Estimated by a model fitted to DFT

ML-r2SCAN+rVV10 run on hexagonal ScB₂(101̄1)/marcasite-type OsSb₂(110) stack (remark: this method failed a lab check: work of separation) finished: ideal work of separation = 2.3 J/m2
ML-r2SCAN+rVV10 run on cubic La(100)/tetragonal TiAlN₂(001) [rock salt (100)] stack finished: ideal work of separation = 1.8 J/m2
ML-r2SCAN+rVV10 run on hexagonal Nb₃S₄(112̄0)/orthorhombic NiGe(001) stack finished: ideal work of separation = 1.3 J/m2
ML-r2SCAN+rVV10 run on Au(001) on ZrO2(111) (baddeleyite structure) (remark: this method failed a lab check: a work of adhesion's change between two substrates) finished: ideal work of separation = 0.7 J/m2
ML-r2SCAN+rVV10 run on I4/mmm WSi2(110) on R-3m Ba2NF(10-14) (remark: this method failed a lab check: work of separation) finished: ideal work of separation = 1.6 J/m2
ML-r2SCAN+rVV10 run on hexagonal NbSi₂(101̄0)/WC-type ZrTe(101̄0) stack finished: ideal work of separation = 1.4 J/m2
ML-r2SCAN+rVV10 run on hexagonal NiAs(101̄1)/M-GdNbO₄(010) stack (remark: this method failed a lab check: work of separation) finished: ideal work of separation = 0.9 J/m2
ML-r2SCAN+rVV10 run on L12 PaIr₃(100)/face-centered cubic Au(100) stack finished: ideal work of separation = 3.6 J/m2
ML-r2SCAN+rVV10 run on face-centered cubic Au(100)/hexagonal K₃Bi(101̄0) stack (remark: this method failed a lab check: work of separation) finished: ideal work of separation = 1.1 J/m2
ML-r2SCAN+rVV10 run on face-centered cubic Pd(111)/rhombohedral CaMgC₂O₆(101̄1) stack (remark: this method failed a lab check: work of separation) finished: ideal work of separation = 0.6 J/m2
ML-r2SCAN+rVV10 run on Pu2C3-type Y₂C₃(100)/cubic MgAu(100) stack finished: ideal work of separation = 2 J/m2
ML-r2SCAN+rVV10 run on hexagonal Re(101̄0)/trigonal Sb₂Te(0001) stack finished: ideal work of separation = 2.1 J/m2
ML-r2SCAN+rVV10 run on orthorhombic Cr₃C₂(001)/cubic LaRu₂(110) stack finished: ideal work of separation = 4.3 J/m2
ML-r2SCAN+rVV10 run on Fd-3m Si(110) on P-4m2 Ga2AsP(001) [zincblende (100)] finished: ideal work of separation = 1.9 J/m2
ML-r2SCAN+rVV10 run on TaN(101̄1) (P6̄2m)/monoclinic Lu₂WO₆(001) stack (remark: this method failed a lab check: work of separation) finished: ideal work of separation = 2.5 J/m2
ML-r2SCAN+rVV10 run on tetragonal Sn(110)/monoclinic Bi₂Se₃O₁₀(110) stack (remark: this method failed a lab check: work of separation) finished: ideal work of separation = 0.5 J/m2
ML-r2SCAN+rVV10 run on Fm-3m Cu(110) on P-6m2 WN(10-12) finished: ideal work of separation = 3.9 J/m2
ML-r2SCAN+rVV10 run on orthorhombic YGe(001)/cubic LaMg(100) stack finished: ideal work of separation = 1.7 J/m2
ML-r2SCAN+rVV10 run on Cmcm Pd3S(110) on Im-3m Nb(100) finished: ideal work of separation = 4.7 J/m2
ML-r2SCAN+rVV10 run on NiAs-type RhTe(101̄1)/trigonal TiSe₂(0001) stack finished: ideal work of separation = 0.8 J/m2
ML-r2SCAN+rVV10 run on fcc Cu(100)/tetragonal Pr₂O₂Te(103) stack (remark: this method failed a lab check: work of separation) finished: ideal work of separation = 1.3 J/m2
ML-r2SCAN+rVV10 run on P63/mmc BaAgSb(10-10) on Fm-3m Na2Te(110) finished: ideal work of separation = 0.5 J/m2
ML-r2SCAN+rVV10 run on body-centered cubic W(111)/B1 HoS(100) stack finished: ideal work of separation = 2.4 J/m2
ML-r2SCAN+rVV10 run on Fm-3m Yb(111) on Pnma CaH2(011) (remark: this method failed a lab check: work of separation) finished: ideal work of separation = 1.1 J/m2
ML-r2SCAN+rVV10 run on orthorhombic SrSn(010)/hexagonal Ru(101̄1) stack finished: ideal work of separation = 2 J/m2
ML-r2SCAN+rVV10 run on cubic SrF₂(110)/cubic PbF₂(110) stack finished: ideal work of separation = 1.2 J/m2
ML-r2SCAN+rVV10 run on P63/mmc Mg(10-11) on C2/m CuAl(10-1) finished: ideal work of separation = 1.9 J/m2
ML-r2SCAN+rVV10 run on trigonal CaMg₂N₂(0001)/hexagonal GaS(0001) stack finished: ideal work of separation = 0.6 J/m2
ML-r2SCAN+rVV10 run on cubic Pd₃Sn(110)/CaCu5-type ThIr₅(101̄0) stack finished: ideal work of separation = 3.4 J/m2
ML-r2SCAN+rVV10 run on hexagonal AuSn(0001)/tetragonal FePt(001) stack finished: ideal work of separation = 3.4 J/m2
ML-r2SCAN+rVV10 run on monoclinic CuNbO₃(110)/cubic InSb(100) stack finished: ideal work of separation = 0.9 J/m2
ML-r2SCAN+rVV10 run on Ga(010)/Sr-terminated SrMoO₃(001) (cubic perovskite structure) interface (remark: this method has passed no lab check, and failed one on pairs that react) finished: ideal work of separation = 1.1 J/m2